Crystal & Space group & Case & Theory & Remark & Result \\
\hline
SiO2 (silicon dioxide) & P42/n, #86 & O and Si on each other's sites, charge: 0 & ML-r2SCAN & - & site-exchange energy for two neighboring atoms 12.2 eV \\
RbRhS2 & R-3m & at 300 K & ML-r2SCAN & - & lattice thermal conductivity without isotope scattering 10 W m⁻¹ K⁻¹ \\
I-42d ZnSnSb2(101) on P-4m2 Si3Ge(110) [diamond structure (100)], fit 2 & - & - & ML-r2SCAN+rVV10 & this method failed a lab check & ideal work of separation (W_sep) 1.4 J/m^2 \\
melt-quenched amorphous GaSbS (atomic ratio Ga:Sb:S = 18:16:66) & - & - & an ML model of a learned potential & - & volumetric mass density 3.5 g/cm3 \\
Ba3Sc2ThO9 & Ama2 & - & ML-r2SCAN+U & - & effective hole mass 2.8 m0 \\
BiMnTi & F-43m, #216 & - & ML-r2SCAN+rVV10 & - & bulk modulus B0 76 GPa \\
AgBe8Na3RbK3F24 & Pm, #6 & - & ML-r2SCAN & - & ε∞ (r2SCAN) 1.9 \\
AuIn2(111) contact to PtSe2 monolayer & - & - & ML-r2SCAN+rVV10 with HSE06 band edges & this method failed a lab check & Schottky barrier Φn 0.8 eV \\
La3Ni6Rh2Pt & C2/m & - & ML-r2SCAN & - & resistivity ρ at 300 K 63 uOhm cm \\
Os2Mg4N & Fd-3m, #227 & - & ML-r2SCAN & - & bulk modulus B0 130 GPa \\
GaFe2V3O12 & C2 & - & ML-r2SCAN, quasi-harmonic to first order & - & average linear CTE at 300 K (r2SCAN) 7 ×10⁻⁶ K⁻¹ \\
Pb2Cs2O3 & I213, #199 & - & ML-HSE06 & - & high-frequency relative permittivity 4.2 \\
KBi2H2C5O7 & P-1 & - & ML-r2SCAN & - & bulk modulus B0 27 GPa \\
RhPtCaP2 & P4/nmm, #129 & - & ML-r2SCAN & - & bulk modulus B0 145 GPa \\
Th2O(PO4)2 (dithorium oxide phosphate) & Cmce, #64 & (100) surface plane, from the bulk band edges & ML-HSE06 & - & IP 8.4 eV \\
K4O2Br2 & I4/mmm, #139 & - & ML-HSE06 & - & predicted electronic band gap 3.0 eV \\